# Properties predicted by machine learning for known or invented materials (not simulated directly)

junction between In<sub>0.5625</sub>Al<sub>0.4375</sub>As and GaAs<sub>0.125</sub>Sb<sub>0.875</sub>, pseudomorphic on In<sub>0.5625</sub>Al<sub>0.4375</sub>As(001)
functional: ML-HSE06+SOC
remark: this method failed a lab check
conduction-band edge of GaAs<sub>0.125</sub>Sb<sub>0.875</sub> above that of In<sub>0.5625</sub>Al<sub>0.4375</sub>As: 0.3 eV